Pb3ZrO5 [No. 4], O vacancy; ML-r2SCAN with HSE06 band edges (remark: further charges may be stable); transition level above valence band (+1/0): 2.2 eV
YTaO4 (yttrium tantalate) [No. 13], F-for-O substitution; ML-HSE06 (remark: further charges may be stable); transition level above valence band (+1/0): 4.7 eV
ZnSe2O5 (zinc diselenite) [No. 60], K-for-O substitution; ML-DD-RSH-CAM (remark: further charges may be stable); transition level above valence band (+1/0): 3.3 eV
Lu2Sn4O11 [C2/c], O vacancy; ML-DD-RSH-CAM (remark: further charges may be stable); transition level above valence band (+1/0): 3.9 eV
BaGeTeO6 [No. 188], N-for-O substitution; ML-r2SCAN with HSE06 band edges (remark: further charges may be stable); transition level above valence band (+1/0): 1.3 eV
Ba8In8O19 [No. 8], Si-for-O substitution; ML-HSE06 (remark: further charges may be stable); transition level above valence band (+1/0): 1.9 eV
BaAg2MgV2O8 [No. 147], P-for-O substitution; ML-HSE06 (remark: further charges may be stable); transition level above valence band (+1/0): 2.1 eV
K2TiO3 [Cmcm], Nb on Ti's site; ML-HSE06 (remark: further charges may be stable); transition level above valence band (+1/0): 4.0 eV
MgBeS2 [No. 122], Al-for-Mg substitution; ML-HSE06 (remark: further charges may be stable); transition level above valence band (+1/0): 4.0 eV
SrSnO3 (strontium stannate) [No. 62], N-for-O substitution; ML-r2SCAN with HSE06 band edges (remark: further charges may be stable); transition level above valence band (+1/0): 1.4 eV
Al2Te5 [No. 12], Cr-for-Te substitution; ML-r2SCAN+rVV10 with HSE06 band edges (remark: further charges may be stable); transition level above valence band (+1/0): 0.3 eV
Bi2S3 (bismuth sulfide) [No. 166], interstitial S; ML-r2SCAN+rVV10 with HSE06 band edges (remark: further charges may be stable); transition level above valence band (+1/0): 0.6 eV
ZrTiO4 (zirconium titanate) [No. 2], B-for-O substitution; ML-r2SCAN with HSE06 band edges (remark: further charges may be stable); transition level above valence band (+1/0): 3.6 eV
IrSbTe [No. 198], Ga-for-Te substitution; ML-r2SCAN with HSE06 band edges (remark: further charges may be stable); transition level above valence band (+1/0): 0.1 eV
GeO2 (germanium dioxide) [No. 60], Li interstitial; ML-r2SCAN with HSE06 band edges (remark: further charges may be stable); transition level above valence band (+1/0): 4.0 eV
La3Y3Sc2O12 [Ia-3], Ni on Sc's site; ML-r2SCAN with HSE06 band edges (remark: further charges may be stable); transition level above valence band (+1/0): 1.4 eV